Surrogate-model predictions

compound, theory, remark, interfacial work of separation [J m⁻²]
NiSi2(110) on a Ta3AlC2(0001) substrate, ML-predicted r2SCAN+rVV10, -, 4.15
TiAl(101) on a W5Si3(110) substrate, ML-predicted r2SCAN+rVV10, -, 4.09
ZrS(001) on a GeAsSe(001) substrate, ML-predicted r2SCAN+rVV10, this method failed a lab check: work of separation, 0.71
Ca(001)/MoN(10−10) (δ-MoN type) interface, ML-predicted r2SCAN+rVV10, "this method has passed no lab check, and failed one on pairs that react", 2.24
Ta4AlC3(0001) on a Te2SO7(110) substrate, ML-predicted r2SCAN+rVV10, this method failed a lab check: work of separation, 2.69
R-3c AlF3(0001) on Pnma SrCaGe(001), ML-predicted r2SCAN+rVV10, -, 1.62
Ca4Bi2O(001) on a PbS(100) substrate, ML-predicted r2SCAN+rVV10, -, 0.58
LaPd3(110) on a PtAs2(100) substrate, ML-predicted r2SCAN+rVV10, this method failed a lab check: work of separation, 2.46
NdRhO3(001) on an orthorhombic BaTiO3(010) substrate, ML-predicted r2SCAN+rVV10, -, 2.61
PbS(100) on a cubic ZrO2(111) substrate, ML-predicted r2SCAN+rVV10, -, 0.57
ThN(100) on a NbP(001) substrate, ML-predicted r2SCAN+rVV10, -, 2.61
P-6m2 WN(0001) on Pbam PbZrO3(011), ML-predicted r2SCAN+rVV10, this method failed a lab check: work of separation, 2.27
P63mc AlN(0001)B on R-3m NiCl2(0001), ML-predicted r2SCAN+rVV10, -, 0.5
UO3(110) on a Tl2PtCl6(110) substrate, ML-predicted r2SCAN+rVV10, -, 0.27
PdTe2(0001) on a PbS(100) substrate, ML-predicted r2SCAN+rVV10, this method failed a lab check: work of separation, 0.44
TaGe2(10-10) on a Rh2P(110) substrate, ML-predicted r2SCAN+rVV10, -, 3.09
Cmc21 WP2(010) on Pnma Cr3C(011), ML-predicted r2SCAN+rVV10, -, 3.79
HgF2(111) on an YCuS2(001) substrate, ML-predicted r2SCAN+rVV10, -, 0.49
HoMg(100) on a PrN(100) substrate, ML-predicted r2SCAN+rVV10, this method failed a lab check: work of separation, 2.51
V3B2(110) on an YZn(110) substrate, ML-predicted r2SCAN+rVV10, -, 3.43
TaC(100) on a Ni3P(100) substrate, ML-predicted r2SCAN+rVV10, -, 2.93
Al(111) on a MgCN2(11-20) substrate, ML-predicted r2SCAN+rVV10, this method failed a lab check: work of separation, 0.58
Cu(100) on a Tc(0001) substrate, ML-predicted r2SCAN+rVV10, -, 3.92
Pmn21 Cu3PSe4(010) on C2/c MgGeO3(11-1), ML-predicted r2SCAN+rVV10, -, 0.71